# Neural-network predictions for materials that may not exist (not calculations)

We ran ML-r2SCAN+rVV10 on monoclinic Sr₂UCl₈ [C2/m] and found that its distance to the next conduction band of its spin is 0.19 eV.
When orthorhombic Cs₂VBr₆ [Immm] is calculated with ML-r2SCAN+U+rVV10, the distance to the next conduction band of its spin is 0.08 eV.
We ran ML-r2SCAN+U on monoclinic MgScVO₄ [C2/m] and found that its distance to the next conduction band of its spin is 0.08 eV.
We ran ML-r2SCAN+U on orthorhombic FrCeF₄ [Pnma] and found that its distance to the next conduction band of its spin is 0.00 eV.